Rough figures, taken from calculations and perturbed at random.

Question: For a substitutional arsenic dopant in diamond (carbon), what is the transition level above valence band (+1/0) in approximate r2SCAN? Answer: 4.35 eV.
Within approximate r2SCAN, the transition level above valence band (+1/0) for a carbon–lithium defect pair (C_Ga–Li_Ga) in wurtzite gallium(III) nitride comes to about -0.1 eV.
System: Hf on Al's site next to a vacancy of O in α-Al2O3 (R-3c); functional: approximate HSE06; transition level above valence band (0/-1): about 6.9 eV.
For a beryllium–carbon defect pair (Be_Ga–C_O) in beta-gallium(III) oxide (remark: Be_Ga–C_O(+5) has rearranged away from the named sites; Be_Ga–C_O(+5) may not be converged), the transition level above valence band (+5/+3) expected from approximate PBE0 is about 2.54 eV.
The approximate HSE06 transition level above valence band (0/-2) for a strontium–strontium defect pair (Sr_Hf–Sr_Hf) in HfZrO4 (HZO) (Pc, an ordered alloy) (remark: the host may rearrange around Sr_Hf–Sr_Hf(0)) is about 1.00 eV.
Result for a fluorine–vacancy defect pair (F_O–V_In) in cubic indium(III) oxide (remark: the host may rearrange around F_O–v_In(+1)), approximate r2SCAN level, transition level above valence band (+1/-2): 0.8 eV.
For reference, the approximate r2SCAN transition level above valence band (0/-1) for a calcium–strontium defect pair (Ca_Hf–Sr_Hf) in m-hafnia (remark: the host may rearrange around Ca_Hf–Sr_Hf(0); the host may rearrange around Ca_Hf–Sr_Hf(-1)) is 0.4 eV.
The table lists the approximate HSE06 transition level above valence band (+1/0) for a silver–lithium defect pair (Ag_Zn–Li_i) in wurtzite zinc(II) oxide (P6_3mc) as about 0.61 eV.
If approximate r2SCAN is used for a gallium–titanium defect pair (Ga_Mg–Ti_Mg) in rock-salt magnesia, the resulting transition level above valence band (+2/+1) is about 3.11 eV.
Approximate HSE06 transition level above valence band (+1/0) for P on Si's site next to Si on Hf's site in HfSiO4 (I41/amd): about 4.60 eV.
According to approximate HSE06, the transition level above valence band (+2/+1) for a vacancy–hydrogen defect pair (V_La–H_i) in rhombohedral LAO (remark: the host may rearrange around v_La–H_i(+2); a lower state of v_La–H_i(+2) may be missing; the host may rearrange around v_La–H_i(+1)) equals about 0.13 eV.
As for C on As's site next to a vacancy of As in zinc-blende AlAs (F-43m), the transition level above valence band (+2/0) with approximate HSE06 comes out at 0.51 eV.
With exchange and correlation described by approximate r2SCAN, the transition level above valence band (+1/-2) for a tungsten–vacancy defect pair (W_Hf–V_Hf) in baddeleyite-type hafnia (remark: the host may rearrange around W_Hf–v_Hf(+1); W_Hf–v_Hf can rearrange into a lower defect) is 0.63 eV.
Modelling a scandium–hydrogen defect pair (Sc_Hf–H_i) in HfZrO4 (HZO) (Pc, an ordered alloy) with approximate PBE0, one finds that the transition level above valence band (+1/0) is about 0.80 eV.
Method: approximate HSE06; property: transition level above valence band (+1/0); structure: a vacancy–hydrogen defect pair (V_Si–H_i) in 3C-silicon carbide (F-43m) (remark: v_Si–H_i(+1) can rearrange into a lower defect; v_Si–H_i can rearrange into a lower defect); value: about 0.0 eV.
Based on approximate r2SCAN, the transition level above valence band (-2/-3) for Nb on W's site next to a vacancy of W in 2H-WS2 (P63/mmc) (remark: Nb_W–v_W(-3) may not be converged) is estimated at 1.32 eV.
For Si on La's site next to interstitial H in hexagonal La2O3 (P-3m1), the transition level above valence band (0/-2) expected from approximate PBE0 is 5.34 eV.
Method: approximate PBE0; property: transition level above valence band (+3/+1); structure: a sulfur–tin defect pair (S_O–Sn_Ga) in β-gallium(III) oxide (C2/m); value: 1.2 eV.
